# Predictions of a model fitted to DFT for possibly hypothetical materials (not first-principles results)

compound & method & remark & result \\
\hline
In0.8125Al0.1875P0.875Sb0.125/Al0.4375In0.5625As on InP(001) & ML-HSE06+SOC & this method failed a lab check & CBO (In0.5625Al0.4375As relative to In0.8125Al0.1875P0.875Sb0.125) 0.0 eV \\
In0.75Ga0.25As/GaAs0.9375P0.0625 on Hg0.3125Mg0.6875S(110) & ML-HSE06+SOC & this method failed a lab check & CBO (GaAs0.9375P0.0625 relative to In0.75Ga0.25As) 0.4 eV \\
In0.25Ga0.75As0.3125P0.6875/In0.4375Al0.375Ga0.1875As on GaAs(001) & ML-HSE06+SOC & this method failed a lab check & CBO (In0.4375Al0.375Ga0.1875As relative to In0.25Ga0.75As0.3125P0.6875) -0.1 eV \\
In0.6875Ga0.3125As0.8125P0.1875/Al0.75In0.25As on GaAs(001) & ML-HSE06+SOC & this method failed a lab check & CBO (In0.25Al0.75As relative to In0.6875Ga0.3125As0.8125P0.1875) 0.6 eV \\
Ga0.375Al0.625Sb/In0.5625Al0.4375As0.5625Sb0.4375 on GaSb(001) & ML-HSE06+SOC & this method failed a lab check & CBO (In0.5625Al0.4375As0.5625Sb0.4375 relative to Al0.625Ga0.375Sb) -0.6 eV \\
Ga0.875In0.125P/Al0.3125Ga0.6875As0.9375Sb0.0625 on Al0.375Ga0.625P(001) & ML-HSE06+SOC & this method failed a lab check & CBO (Al0.3125Ga0.6875As0.9375Sb0.0625 relative to In0.125Ga0.875P) -0.1 eV \\
AlSb0.875As0.125/MgTe0.375Se0.625 on GaSb(110) & ML-HSE06+SOC & this method failed a lab check & CBO (MgSe0.625Te0.375 relative to AlAs0.125Sb0.875) -0.2 eV \\
Si/AlAs0.375Sb0.625 on ZnTe(001) & ML-HSE06+SOC & this method failed a lab check & CBO (AlAs0.375Sb0.625 relative to Si) 1.1 eV \\
Ga0.4375Al0.5625Sb/InAs on GaSb(110) & ML-HSE06+SOC & this method failed a lab check & CBO (InAs relative to Al0.5625Ga0.4375Sb) -1.3 eV \\
In0.625Ga0.375As0.875P0.125/InAs on InP(001) & ML-HSE06+SOC & this method failed a lab check & CBO (InAs relative to In0.625Ga0.375As0.875P0.125) -0.2 eV \\
Ga0.75In0.25P/In0.125Al0.0625Ga0.8125Sb on In0.75Ga0.25P(001) & ML-HSE06+SOC & this method failed a lab check & CBO (In0.125Al0.0625Ga0.8125Sb relative to In0.25Ga0.75P) 0.1 eV \\
In0.5Ga0.5As/Zn0.1875Mg0.8125S0.625Te0.375 on InAs(001) & ML-HSE06+SOC & this method failed a lab check & CBO (Zn0.1875Mg0.8125S0.625Te0.375 relative to In0.5Ga0.5As) 1.3 eV \\
InP/Al0.6875In0.3125As on GaAs(001) & ML-HSE06+SOC & this method failed a lab check & CBO (In0.3125Al0.6875As relative to InP) 0.4 eV \\
ZnO/Ga0.4375Al0.5625N on GaN(10−10) & ML-HSE06+SOC & this method failed a lab check & CBO (Al0.5625Ga0.4375N relative to ZnO) 0.9 eV \\
GaSb/Al0.5Ga0.5As0.5Sb0.5 on AlAs0.55Sb0.45(110) & ML-HSE06+SOC & this method failed a lab check & CBO (Al0.5Ga0.5As0.5Sb0.5 relative to GaSb) 0.2 eV \\
Ga0.8125Al0.1875As/In0.25Al0.6875Ga0.0625As0.375P0.625 on GaAs(110) & ML-HSE06+SOC & this method failed a lab check & CBO (In0.25Al0.6875Ga0.0625As0.375P0.625 relative to Al0.1875Ga0.8125As) 0.0 eV \\
In0.6875Ga0.3125As0.4375P0.5625/In0.6875Ga0.3125As0.5625P0.4375 on InP(001) & ML-HSE06+SOC & this method failed a lab check & CBO (In0.6875Ga0.3125As0.5625P0.4375 relative to In0.6875Ga0.3125As0.4375P0.5625) -0.1 eV \\
In0.9375Al0.0625As/AlSb on ZnTe(110) & ML-HSE06+SOC & this method failed a lab check & CBO (AlSb relative to In0.9375Al0.0625As) 1.3 eV \\
AlP0.6875As0.3125/AlAs on GaP(110) & ML-HSE06+SOC & this method failed a lab check & CBO (AlAs relative to AlAs0.3125P0.6875) 0.0 eV \\
Ge/In0.1875Al0.0625Ga0.75P on InP(001) & ML-HSE06+SOC & this method failed a lab check & CBO (In0.1875Al0.0625Ga0.75P relative to Ge) 0.4 eV \\
Ge0.40625Si0.59375/Ge0.875Si0.125 on Ge(110) & ML-HSE06+SOC & this method failed a lab check & CBO (Si0.125Ge0.875 relative to Si0.59375Ge0.40625) 0.2 eV \\
Al0.25Ga0.75N/In0.25Al0.375Ga0.375N on In0.125Ga0.875N(0001) & ML-HSE06+SOC & this method failed a lab check & CBO (In0.25Al0.375Ga0.375N relative to Al0.25Ga0.75N) -0.5 eV \\
In0.25Al0.75N/In0.1875Al0.25Ga0.5625N on ZnO(10−10) & ML-HSE06+SOC & this method failed a lab check & CBO (In0.1875Al0.25Ga0.5625N relative to In0.25Al0.75N) -0.3 eV \\
AlSb0.8125P0.1875/ZnTe on InP(001) & ML-HSE06+SOC & this method failed a lab check & CBO (ZnTe relative to AlP0.1875Sb0.8125) 0.5 eV \\
Hg0.125Zn0.4375Cd0.4375S0.4375Te0.5625/Hg0.1875Zn0.8125S0.0625Te0.9375 on ZnTe(001) & ML-HSE06+SOC & this method failed a lab check & CBO (Hg0.1875Zn0.8125S0.0625Te0.9375 relative to Hg0.125Zn0.4375Cd0.4375S0.4375Te0.5625) 0.5 eV \\
Ga0.0625In0.9375As/Hg0.375Cd0.625S0.25Te0.75 on GaSb(001) & ML-HSE06+SOC & this method failed a lab check & CBO (Hg0.375Cd0.625S0.25Te0.75 relative to In0.9375Ga0.0625As) 0.4 eV \\
In0.125Al0.1875Ga0.6875Sb/Zn0.5Cd0.5Se0.5625Te0.4375 on InP(001) & ML-HSE06+SOC & this method failed a lab check & CBO (Zn0.5Cd0.5Se0.5625Te0.4375 relative to In0.125Al0.1875Ga0.6875Sb) -0.4 eV \\
Mg0.5Cd0.5Te/MgTe on CdTe(110) & ML-HSE06+SOC & this method failed a lab check & CBO (MgTe relative to Cd0.5Mg0.5Te) 0.5 eV \\
Cd0.9375Hg0.0625S/Cd0.5Hg0.5Se on Zn0.625Cd0.375Se(001) & ML-HSE06+SOC & this method failed a lab check & CBO (Hg0.5Cd0.5Se relative to Hg0.0625Cd0.9375S) -0.6 eV \\
InAs0.125P0.875/Al0.625Ga0.375As0.5Sb0.5 on GaSb(110) & ML-HSE06+SOC & this method failed a lab check & CBO (Al0.625Ga0.375As0.5Sb0.5 relative to InAs0.125P0.875) 0.7 eV \\
In0.625Ga0.375As0.5P0.5/AlAs on In0.25Ga0.75P(001) & ML-HSE06+SOC & this method failed a lab check & CBO (AlAs relative to In0.625Ga0.375As0.5P0.5) 0.1 eV \\
Ga0.6875In0.3125P/In0.125Ga0.875As0.875P0.125 on GaAs(001) & ML-HSE06+SOC & this method failed a lab check & CBO (In0.125Ga0.875As0.875P0.125 relative to In0.3125Ga0.6875P) -0.3 eV \\